Surrogate-model predictions

Li(110) on a β-silicon nitride-type Si3N4(0001) substrate
functional: ML-predicted r²SCAN+rVV10
remark: this method failed its lab check
work of interfacial separation per unit area: 2.29 J/m2